Properties predicted by machine learning for materials that may not exist:

ML-r2SCAN+rVV10 predicts that a Nb (110) coating on TaB (111) (CrB type) (remark: this method failed a lab check) has a reversible work per unit area to separate the interface into two free surfaces of 4.8 J m⁻².
ML-r2SCAN+rVV10 gives an Al₃Sc (111) coating on YPO₄ (100) (zircon type) (remark: this method failed a lab check) a reversible work per unit area to separate the interface into two free surfaces of 0.7 J m⁻².
ML-r2SCAN+rVV10 predicts that a Co (0001) coating on SiO₂ (110) (rutile structure) (remark: this method failed a lab check) has a reversible work per unit area to separate the interface into two free surfaces of 1.2 J m⁻².
ML-r2SCAN+rVV10 gives Be(0001) on MgF2(101) (rutile structure) (remark: this method failed a lab check) a reversible work per unit area to separate the interface into two free surfaces of 0.4 J m⁻².